According to ML-r2SCAN+rVV10, SrZrO3(110) (Pm-3m)/Ag2ZnSiS4(010) (Pc) (remark: this method failed a lab check) has a work of separation of 0.95 J/m².
According to ML-r2SCAN+rVV10, SiO2–TiO2–Bi2O3 glass (70.5 mol% SiO2, 25.9 mol% TiO2, 3.6 mol% Bi2O3) (remark: a learned potential made the glass) has a density of 2.90 g/cm³.
At the ML-r2SCAN+rVV10 with HSE06 band edges level, the Cu(111)/ML SnS junction (remark: this method failed a lab check) shows an electron barrier of 0.90 eV.
At the ML-DFT-r2SCAN level, Ag2ZnGa2 (Cmc21) shows a bulk modulus of 84 GPa.
According to ML-r2SCAN+rVV10 with HSE06 band edges, Cl substituting for Se in PbSe (lead monoselenide) (Fm-3m) (remark: further charges may be stable) has a transition level above valence band (0/-1) of 1.02 eV.
According to ML-r2SCAN with HSE06 band edges, Co substituting for Nb in Ba4Nb2TeO12 (R3m) (remark: further charges may be stable) has a transition level above valence band (0/-1) of 1.04 eV.
At the ML-DFT-HSE06 level, CdBi6V4O20 (P-1) shows a predicted band gap of 3.99 eV.
At the ML-r2SCAN+rVV10 on a learned potential's paths level, Zn vacancy hopping in Zn24In8Cu8Si5S35 (Cm) (ion charge: 2, path: the easiest) shows a migration barrier of 1.01 eV.